Estimated by a model fitted to DFT

When Cmcm SnSe(010) on P-6m2 InSe(0001) is calculated with surrogate r2SCAN+rVV10, the work of separation is 0.31 J/m².